# Estimates from a network trained on simulations for known or invented materials (not simulated directly)

CaZn₂As₂(101̄1) (P3̄m1)/Sc₂S₃(001) (Fddd) junction
functional: ML-r2SCAN+rVV10 with HSE06 band edges
E_v(CaZn₂As₂) - E_v(Sc₂S₃): 1.6 eV

Na₆Sm₂AsRh₂Au₄ (R3̄, no. 148)
functional: ML-r²SCAN
remark: 4f levels left out
predicted VBM–CBM gap: 0.0 eV

Ni₇Rh (Fm3̄m, no. 225), (111) surface
functional: ML-RPBE
OH adsorption energy (RPBE): 0.0 eV

SrO (Fm3̄m, no. 225), Ni substitutional on O
functional: ML-r2SCAN with HSE06 band edges
remark: further charges may be stable
E(+/0) - E_VBM: 2.4 eV

Mo on a GaSb(001) substrate
functional: ML-r²SCAN
areal energy density of the interface: 1.2 J/m²

Li4Ca2TiP4 (Cc)
functional: ML-HSE
predicted VBM–CBM gap: 1.8 eV

Na2Ta2Si3O12 (C2/c)
functional: ML-HSE
predicted VBM–CBM gap: 5.6 eV

Sc₄As₃Se (R3̄m, no. 166)
functional: ML-r²SCAN
modulus of elasticity in shear: 62 GPa

NiAl(110) on LiCl(001) (rock salt structure)
functional: ML-r2SCAN+rVV10 with HSE06 band edges
E_c − E_F at the interface: 4.5 eV

Ti3TeO8 (P1), (012) surface
functional: an ML model of the study of adsorption in HSE06+D4 (starting from r2SCAN+rVV10's structures)
E_ads of CO (HSE06+D4): -0.5 eV

CrYSi (P4/nmm, no. 129), neutral vacancy on the Si sublattice, Si-rich
functional: ML-r²SCAN
defect formation energy: 3.3 eV

monolayer PtTe2 on In(001)
functional: ML-r2SCAN+rVV10 with HSE06 band edges
remark: this method failed a lab check
E_c − E_F at the interface: 0.7 eV

C₆H₉Cl₃N₂O₅Sn (P1̄, no. 2)
functional: ML-r2SCAN and HSE06
total (electronic + ionic) dielectric constant: 4.8

ZrCsTe (Pmma, no. 51)
functional: ML-HSEsol
heat of formation: -0.9 eV/atom

LaH₂(110) (Fm3̄m)/InSe(0001) (P6₃/mmc)
functional: ML-r2SCAN+rVV10 with HSE06 band edges
remark: this method failed a lab check
E_c − E_F at the interface: 0.3 eV

Sn₂GaTi₂₄Ge₄Sb₂ (I4̄m2, no. 119)
functional: ML-HSE
predicted VBM–CBM gap: 0.0 eV